Estimated by a model fitted to DFT

MgAs₄ (100) on top of potassium tantalate (110) | ML-predicted r²SCAN+rVV10 | interface separation energy 0.76 J/m^2
AlB2-type yttrium disilicide (11-20) on top of LiTl (110) | ML-predicted r²SCAN+rVV10 | interface separation energy 1.06 J/m^2
Ti₃AlC (100) on top of HfW₂ (100) | ML-predicted r²SCAN+rVV10 | interface separation energy 4.21 J/m^2
Zn(0001) on LaAlO3(10−10) (rhombohedral perovskite structure) | ML-predicted r²SCAN+rVV10 (remark: this method failed a lab check: a work of adhesion's change between two substrates) | work of interfacial separation per unit area 0.67 J/m^2
PtCoO₂ (01-12) on top of calcium magnesium nitride (10-11) | ML-predicted r²SCAN+rVV10 (remark: this method failed a lab check: work of separation) | interface separation energy 1.21 J/m^2
ThGe (100) on top of bismuth oxyfluoride (001) | ML-predicted r²SCAN+rVV10 (remark: this method failed a lab check: work of separation) | interface separation energy 0.95 J/m^2
niobium monoboride (111) on top of Nb₄AlC₃ (0001) | ML-predicted r²SCAN+rVV10 | interface separation energy 5.04 J/m^2
potassium sulfate (001) on top of sodium iodide (100) | ML-predicted r²SCAN+rVV10 | interface separation energy 0.24 J/m^2